Estimates only: a machine-learned model predicted what each named method would give, and no value below is a calculation or measurement. Some random noise has been added.

The binding energy (energy released when two neutral defects form a neutral pair) obtained with ML-HSE06 for a complex of substitutional Re on the Ge site and an interstitial Cu atom at nearest-neighbour separation in Ge (Fd-3m) is 1.18 eV.
ML-HSE06 trapping energy (energy released when the neutral cluster binds one more neutral interstitial) for an interstitial Ta atom bound to the vacancy-dopant cluster Mg4V in silicon: about 2.10 eV.
The value we adopt for the ML-r2SCAN separation energy per unit area (after relaxation, impurity kept on the side that minimizes the energy) of a film of Pd(111) on ZrO2(111) (baddeleyite structure) with 0.20 ML of Cl at the interface (remark: not checked against measurements) is 0.3 J/m².
According to ML-HSE06, the binding energy (drop in energy from two distant neutral defects to one neutral pair) for the nearest-neighbour pair of Ga substituting for Mo and an interstitial Ti atom in bulk 2H-MoS2 equals 2.19 eV.
[ML-HSE06] The neutral-state binding energy for SiGe, ordered as zinc blende (the real alloy is random) with C on the Si sublattice sitting right next to the Fe-on-Ge substitution is about 0.9 eV.
The short answer is that the ML-HSE06 pair stabilization energy (energy saved by combining two neutral defects into a neutral complex) for a pair of adjacent defects in GaSb comprising a single Mn atom replacing Ga and H on the Sb sublattice is 0.8 eV.
Modelling an overlayer of Ru(0001) on B-ended aluminium diboride-type NbB2(0001) with 3.4 N atoms per square nanometre at the buried interface (remark: not checked against measurements) with ML-r2SCAN, one finds that the relaxed work of separation is about 2.66 J/m2.
We consider the defect in Si (Fd-3m) made by adding an extra Ag atom between lattice sites to a vacant site bordered by three B in substitutional positions (remark: all defects neutral), for which the ML-HSE06 interstitial trapping energy is 4.15 eV.
We report the ML-r2SCAN solute segregation energy (energy with the dopant at its preferred interface site less that with it in the semiconductor) for an extra vanadium atom between lattice sites at the interface that Ge(001) forms with Ni2Si (Co2Si type) (remark: an idealized interface) as -2.47 eV.
As for B occupying one In site directly beside a single N interstitial in zinc-blende InP, the binding energy (drop in energy from two distant neutral defects to one neutral pair) with ML-HSE06 comes out at 1.9 eV.
[ML-r2SCAN] The relaxed work of adhesion for the interface between V(110) and Y2O3(110) (bixbyite structure) containing 6.3 N atoms per square nanometre (remark: not checked against measurements) is 1.2 J/m2.
For the impurity-modified work of separation for MnP-type NiSi(111) coated with Sb(0001), with S impurities at 1.1e15 cm⁻² at the boundary (remark: this method has passed no lab check, and failed one on pairs that react), the ML-r2SCAN+rVV10 value is 0.5 J/m².
For the defect-pair binding energy (all species neutral, positive for attraction) of germanium containing Bi on a host lattice site and substitutional Co on the Ge site as nearest neighbours, ML-HSE06 yields 1.6 eV.
Here the binding energy (separated minus paired, all defects neutral) for the nearest-neighbour pair of Ca on the Si sublattice and an extra vanadium atom between lattice sites in SiGe, ordered as zinc blende (the real alloy is random) is given by ML-HSE06 as 2.2 eV.
Note on ZrC(110) (rock salt structure) coated with In(101), with an amount of S equivalent to 1.30 ML at the boundary (remark: not checked against measurements): relaxed interfacial work of separation with ML-r2SCAN is 1.0 J/m².
The predicted pairing energy (isolated neutral defects minus neutral pair, positive if bound) for a defect pair in germanium with vanadium at a site normally held by Ge next to an extra H atom between lattice sites, using ML-HSE06, is 1.5 eV.
ML-HSE06 predicts the binding energy (cost of moving the two defects far apart, all species neutral) for Al at an interstitial site immediately neighbouring Au at a site normally held by Si in silicon to be about 2.3 eV.
Our ML-r2SCAN estimate of the interfacial dopant segregation energy for the C_i defect at the buried interface of AuSn-covered Si(001) (remark: an idealized interface) is -1.3 eV.
